| Compound | Theory | Remark | Mean bond length [Å] |
|---|---|---|---|
| melt-quenched amorphous Al0.76Si0.12Hf0.12O1.62 | ML-r2SCAN+rVV10 | a learned potential made the glass | 1.841 |